Rough figures, taken from calculations and perturbed at random.

The Ev(first layer) - Ev(second layer) that approximate HSE06 with spin–orbit coupling assigns to the Ga0.9375Al0.0625As/Ga0.0625Al0.9375As heterojunction (substrate: GaAs(110)) is 0.41 eV.
In the case of interstitial F (F(i)) diffusion in diamond-cubic Si (charge state -1), the migration energy (Em) for three-dimensional transport from approximate r2SCAN is about 0.7 eV.
For interstitial Hf (Hf(i)) diffusion in β-Si3N4 (charge state +2, unpaired electrons: 2), the ΔEm ([0 0 1] direction) at the approximate HSE06 level of theory is about 0.65 eV.
This section concerns the Ga0.1875In0.8125As/Al0.0625In0.9375As heterojunction (substrate: InP(001)), whose Ec(second layer) - Ec(first layer) in approximate HSE06 with spin–orbit coupling is 0.03 eV.
In the case of a vacancy-containing Ru (10-12) grain boundary (large-volume Ru site vacant), the segregation energy per point defect from approximate r²SCAN (Ansatz, on a learned potential's structure, mesh ang: 32) is about -0.50 eV.
